To the reader: each result here is what a machine-learned model estimates the named functional would give, not a calculation or measurement. Some random noise has been added.

If ML-HSE06 is used for Pd_i–B_Ge in zinc-blende Si0.5Ge0.5 (compositionally ordered alloy), the resulting E_bind (neutral defects, positive means attraction) is 0.93 eV.
Going by ML-HSE06, the incremental binding energy (separate cluster and interstitial minus the combined complex, all neutral) for interstitial Cu held at the MgV cluster in diamond cubic Si (Fd-3m) should be about 2.57 eV.
The ML-HSE06 value of the full dissociation energy (cost of separating the cluster into a vacancy and individual dopants, all neutral) for the vacancy-dopant cluster SbPV in diamond-cubic Ge (Fd-3m) is 3.0 eV.
Turning to barium on the germanium site adjacent to beryllium on the germanium site (BaGe–BeGe) in zinc-blende GeSi (ordered alloy phase), the ML-HSE06 association energy for neutral pair from neutral constituents (positive = bound) amounts to 1.18 eV.
The table lists the ML-HSE06 vacancy-dopant cluster binding energy (amount by which the neutral cluster lies below all its isolated neutral parts) for a monovacancy with one In and three As substituted in its first shell in diamond cubic Si (Fd-3m) as 7.08 eV.
The interstitial binding energy (relative to the existing neutral cluster and a distant neutral interstitial, positive if bound) for B at an interstitial site trapped by the S2V complex in diamond-cubic Ge (Fd-3m, no. 227), according to ML-HSE06, is about 3.0 eV.
Question: For Li on Ge's site next to Sn on Si's site in zinc-blende SiGe (F-43m, an ordered alloy), what is the pair binding energy (neutral pair from neutral constituents, energy cost of separating the pair) in ML-HSE06? Answer: 0.8 eV.
The ML-HSE06 functional places the Eb (neutral pair from neutral constituents, energy cost of separating the pair) for a Ta dopant on a Si site paired with an Ag dopant on a Ge site in zinc-blende SiGe (#216, an ordered alloy) at 1.7 eV.
For the binding energy (positive if they attract) (between neutral defects) for interstitial H next to interstitial Sc in diamond cubic Si (Fd-3m), the ML-HSE06 value is 1.26 eV.
Entry for a vacancy decorated with two Sn and two N on adjacent substitutional sites in diamond cubic Si (Fd-3m): ML-HSE06 total binding energy (energy released on assembling the neutral cluster from isolated neutral defects) = about 6.1 eV.
Turning to Cr incorporated on the Si sublattice paired with vanadium incorporated on the Ge sublattice in zinc-blende SiGe (F-43m, ordered alloy phase), the ML-HSE06 pairing energy for neutral defects (energy cost of separating the pair) amounts to 2.7 eV.
With the ML-HSE06 functional, the total neutral-cluster binding energy for a vacancy decorated with one Se and one Zn on adjacent substitutional sites in diamond-cubic germanium (Fd-3m, no. 227) works out to 3.2 eV.
The predicted E_bind for neutral pair from neutral constituents (> 0 is attractive) for the C_Ge-Hfᵢ complex in zinc-blende SiGe (ordered alloy), using ML-HSE06, is 0.3 eV.
In this work, the capture energy (drop in energy on adding one neutral interstitial to the neutral cluster) for diamond-cubic germanium containing interstitial Mn attached to a vacant site bordered by two As in substitutional positions at the ML-HSE06 level is about 3.21 eV.
Q: What is the ML-HSE06 interstitial binding energy (relative to the existing neutral cluster and a distant neutral interstitial, positive if bound) for a single Zn interstitial added to the dopant-decorated vacancy CV in diamond-cubic Ge (Fd-3m)? A: about 4.8 eV.
